Estimates, from a fitted model

Columns: ML-estimated band gap E_g [electron volts]; ML-estimated thermal conductivity k [W/(m K)]; ML-estimated Debye temperature θ_D [K]
GeSSe = 2.6, 3.22, 190
ZrBaSe3 = 1.1, 0.79, 220
O5SeSn = 3.9, 5.7, 340
Al2Ba2Te5 = 2.1, 0.68, 170
CsTi0.14W1.86O6 = 3.2, 1.73, 290
Al0.2In0.8Sb (P63mc) = 0.57, 3.71, 210
Cs3Nb1.3Ta0.7AsSe11 = 1.4, 0.50, 150
KIn0.8Ga0.2S2 = 3.1, 1.48, 210
CdO0.94S0.06 = 2.4, 4.73, 330
CdSb1.7Bi0.3Te (Im-3) = 0.36, 0.75, 160
GdH4C6N2O7 = 3.8, 2.04, 320
Co0.3Ni0.7O = 3.4, 13.8, 560
EuAg1.9Cu0.1GeSe4 (Ama2) = 1.8, 0.52, 170
AgGa0.96Al0.04S2 = 2.7, 1.10, 250
Sr2ZnCl2S2 (I4/mmm) = 3.3, 1.32, 280
Cu0.8Pb0.2F2 = 3.3, 1.44, 310